Machine-learning estimates, not calculations

surrogate r2SCAN+rVV10 predicts that P63/mmc Ti3SiC2(0001) on P42/mnm IrO2(101) has a work of separation of 6.31 J/m².

surrogate r2SCAN+rVV10 predicts that P-3m1 MgO2H2(0001) with a Pm-3m Cu3Au(111) overlayer (remark: this method failed a lab check: work of separation) has a work of separation of 0.46 J/m².

surrogate r2SCAN+rVV10 gives I-42m Zr3GeO8(001) with a Pnma Ni2Si(100) overlayer (remark: this method failed a lab check: work of separation) a work of separation of 1.67 J/m².

surrogate r2SCAN+rVV10 predicts that P-3m1 CaMg2As2(0001) with a Fm-3m Li2O(111) overlayer has a work of separation of 0.6 J/m².

surrogate r2SCAN+rVV10 gives R-3m TlBiTe2(0001) with a R-3m RbPrSe2(10-11) overlayer a work of separation of 0.36 J/m².

surrogate r2SCAN+rVV10 predicts that I4/mmm Ba2ZrO4(110) with a P4/nmm SrHBr(001) overlayer has a work of separation of 0.32 J/m².

surrogate r2SCAN+rVV10 gives P63/mmc PtSn(10-10) on Pm-3m BaSnO3(100) (remark: this method failed a lab check: work of separation) a work of separation of 1.4 J/m².

surrogate r2SCAN+rVV10 predicts that P6/mmm ScB2(10-11) on Pm-3m ErMg(111) has a work of separation of 2.79 J/m².

surrogate r2SCAN+rVV10 predicts that Fm-3m BaS(100) on C2/c BiVO4(010) has a work of separation of 0.6 J/m².

surrogate r2SCAN+rVV10 predicts that F-43m BeS(110) with an I4/m Ti5Se4(110) overlayer (remark: this method failed a lab check: work of separation) has a work of separation of 0.54 J/m².

surrogate r2SCAN+rVV10 gives Fm-3m Al(100) on I4/mmm Y2BiO2(001) a work of separation of 2.4 J/m².

surrogate r2SCAN+rVV10 predicts that Pnma PtSi(100) on F-43m AlP(110) (remark: this method failed a lab check: work of separation) has a work of separation of 1.67 J/m².

surrogate r2SCAN+rVV10 gives P4/nmm LaSF(101) on Pnma LaAsTe(001) a work of separation of 1.25 J/m².

surrogate r2SCAN+rVV10 predicts that R-3m B6P(0001) with a P6_3/mmc Nb2GaC(0001) overlayer (remark: this method failed a lab check: work of separation) has a work of separation of 5.56 J/m².

surrogate r2SCAN+rVV10 predicts that I4/mmm Pt2Si(101) with a Pm-3m LaPd3(100) overlayer has a work of separation of 3.08 J/m².

surrogate r2SCAN+rVV10 gives Ibam SiSe2(010) with a P6_3/mmc YCuO2(11-20) overlayer a work of separation of 0.42 J/m².

surrogate r2SCAN+rVV10 gives Pnma BaSi2O5(100) with an I4_1md NbP(001) overlayer (remark: this method failed a lab check: work of separation) a work of separation of 0.67 J/m².

surrogate r2SCAN+rVV10 gives Imma BaAg2(011) with a P4_2/mnm RuO2(100) overlayer a work of separation of 2.05 J/m².

surrogate r2SCAN+rVV10 gives R-3c Ni3C(11-23) with a Pnma Pt3Ge2(100) overlayer a work of separation of 3.33 J/m².

surrogate r2SCAN+rVV10 gives Pnma SrZrO3(001) with a Pnnm PtGe2(110) overlayer (remark: this method failed a lab check: work of separation) a work of separation of 1.29 J/m².

surrogate r2SCAN+rVV10 predicts that P-3m1 CaMg2N2(10-11) on P4/nbm BaAl2Te4(100) has a work of separation of 0.3 J/m².

surrogate r2SCAN+rVV10 gives Cmcm CaTi2O4(001) with a P6/mmm HfB2(11-20) overlayer a work of separation of 2.37 J/m².

surrogate r2SCAN+rVV10 gives P6_3/mmc WS2(0001) with a Cmc2_1 BaMgF4(010) overlayer a work of separation of 0.3 J/m².

surrogate r2SCAN+rVV10 gives P4/mmm TiAlN2(110) [rock salt (100)] with a P4/mmm MnAl(001) overlayer a work of separation of 2.27 J/m².